Rough figures, taken from calculations and perturbed at random

monoclinic HfO2 (space group P2_1/c), Ba-S pair (Ba_Hf–S_O) by approximate DFT-HSE06 (remark: Ba_Hf–S_O(+4) may not be converged) → (4+/2+) defect level above the top of the valence band 1.46 eV